Estimated by a model fitted to DFT

Task: estimate the ML-predicted HSE06 result for the complex formed by a Sc-for-Si substitution and a Nb-for-Si substitution (ScSi–NbSi) in alpha-quartz silica (space group P3₂21) (remark: shallow levels aren't counted).
Answer: transition level ε(−1/−2) measured from the VBM 6.82 eV

Q: What does ML-estimated HSE06 give for the complex formed by a Cl-for-N substitution and a B-for-Ga substitution (ClN–BGa) in wurtzite gallium nitride?
A: The pair binding energy (positive = bound) for B_Ga⁰ + Cl_N⁰ -> (B_Ga-Cl_N)⁰ is 1.26 eV.

Q: What does estimated HSE06 give for F on O's site next to Ta on Ga's site in β-Ga2O3 (space group C2/m)?
A: The pair binding energy (positive = bound) for F_O⁺¹ + Ta_Ga⁺¹ -> (F_O-Ta_Ga)⁺² is -0.56 eV.

Task: estimate the ML-estimated HSE06 result for Ta on Ga's site next to a vacancy of Ga in zinc-blende GaAs (space group F-43m) (remark: shallow levels aren't counted).
Answer: transition level ε(0/−1) measured from the VBM 0.42 eV

Task: estimate the surrogate HSE06 result for the complex formed by a C-for-O substitution and a Br-for-O substitution (CO–BrO) in c-indium oxide (remark: shallow levels aren't counted).
Answer: transition level ε(+7/+5) measured from the VBM 1.02 eV

Q: What does estimated HSE06 give for Mn on Si's site next to interstitial Li in β-Si3N4 (space group P63/m)?
A: The pair binding energy (positive = bound) for Mn_Si⁻² + Liᵢ⁰ -> (Mn_Si-Liᵢ)⁻² is 1.34 eV.

Task: estimate the estimated HSE06 result for the complex formed by the C self-interstitial and a La-for-C substitution (Cᵢ–La_C) in beta-silicon carbide.
Answer: pair binding energy (positive = bound) for Fermi energy at the conduction band edge 1.51 eV

Task: estimate the ML-r2SCAN result for interstitial Fe diffusion in monoclinic hafnium oxide (HfO₂) (space group P2₁/c) (monoclinic, q = 0).
Answer: migration barrier 2.32 eV

Task: estimate the ML-HSE06 result for the complex formed by a missing Zr atom and an I-for-O substitution (VZr–IO) in monoclinic zirconia (space group P2₁/c).
Answer: pair binding energy (positive = bound) for I_O⁺¹ + v_Zr⁰ -> (I_O-v_Zr)⁺¹ 3.7 eV

Task: estimate the estimated HSE06 result for P on O's site next to Sn on Al's site in alpha-Al2O3 (space group R-3c) (remark: shallow levels aren't counted).
Answer: transition level ε(+2/+1) measured from the VBM 2.2 eV

Task: estimate the ML-HSE06 result for the complex formed by Cu in an interstitial position and a Br-for-O substitution (Cuᵢ–Br_O) in rock-salt magnesium oxide.
Answer: pair binding energy (positive = bound) for Fermi energy at the valence band edge -1.12 eV

Task: estimate the surrogate HSE06 result for Ca on Zn's site next to interstitial H in zinc-blende ZnS (space group F-43m).
Answer: pair binding energy (positive = bound) for neutral pair from neutral constituents 0.2 eV

Q: What does ML-predicted r2SCAN give for interstitial Cr diffusion in cubic YAG (Y₃Al₅O₁₂) (space group Ia3̄d) (garnet, q = +1)?
A: The migration barrier is 0.61 eV.

Q: What does ML-predicted HSE06 give for the complex formed by a Sr-for-In substitution and a Ca-for-In substitution (SrIn–CaIn) in monoclinic IGZO (InGaZnO₄) (space group P2/m) (chemically ordered alloy)?
A: The pair binding energy (positive = bound) for Ca_In⁰ + Sr_In⁰ -> (Ca_In-Sr_In)⁰ is 0.39 eV.

Q: What does surrogate HSE06 give for the complex formed by Na in an interstitial position and substitutional P (Naᵢ–P_C) in cubic diamond (carbon) (remark: shallow levels aren't counted)?
A: The transition level ε(+2/+1) measured from the VBM is 3.24 eV.

Q: What does ML-HSE06 give for F on O's site next to interstitial Li in α-quartz GeO2 (space group P3121) (remark: shallow levels aren't counted)?
A: The transition level ε(+2/0) measured from the VBM is 3.18 eV.

Q: What does ML-HSE06 give for the complex formed by Co in an interstitial position and an I-for-As substitution (Coᵢ–I_As) in cubic boron arsenide?
A: The pair binding energy (positive = bound) for I_As⁺² + Coᵢ⁺¹ -> (I_As-Coᵢ)⁺³ is -1.12 eV.

Q: What does ML-predicted HSE06 give for the complex formed by N in an interstitial position and a missing As atom (Nᵢ–v_As) in zinc-blende aluminum arsenide (remark: shallow levels aren't counted)?
A: The transition level ε(+1/0) measured from the VBM is 0.6 eV.

Q: What does surrogate HSE06 give for F on O's site next to interstitial C in anatase TiO2 (space group I41/amd) (remark: shallow levels aren't counted)?
A: The transition level ε(+2/+1) measured from the VBM is 3.33 eV.

Q: What does surrogate HSE06 give for the complex formed by a S-for-Ge substitution and a Re-for-Ge substitution (SGe–ReGe) in zinc-blende Si₀.₅Ge₀.₅ (chemically ordered alloy) (remark: shallow levels aren't counted)?
A: The transition level ε(+3/+2) measured from the VBM is 0.17 eV.

Q: What does surrogate r2SCAN give for vacancy-assisted diffusion of substitutional I on Zr sites in cubic zirconium nitride (ZrN) (space group Fm3̄m) (rock-salt)?
A: The migration barrier is 3.83 eV.

Q: What does ML-predicted HSE06 give for F on Se's site next to K on W's site in 2H-WSe2 (space group P63/mmc)?
A: The pair binding energy (positive = bound) for Fermi energy at mid-gap is 2.64 eV.

Q: What does ML-predicted HSE06 give for Cl on O's site next to interstitial Li in cubic Sc2O3 (space group Ia-3)?
A: The pair binding energy (positive = bound) for Cl_O⁺¹ + Liᵢ⁺¹ -> (Cl_O-Liᵢ)⁺² is -0.1 eV.

Q: What does estimated HSE06 give for Pd on Si's site next to interstitial N in diamond cubic Si (space group Fd-3m) (remark: shallow levels aren't counted)?
A: The transition level ε(+1/0) measured from the VBM is 0.38 eV.